According to ML-HSE06, orthorhombic Ac2SrO4(100) (space group Pnma) (from the bulk band edges) has an ionisation energy of 4.44 eV.

At the ML-HSE06 level, orthorhombic SrBa2Te3(100) (space group Immm) (from the bulk band edges) shows an ionisation energy of 4.82 eV.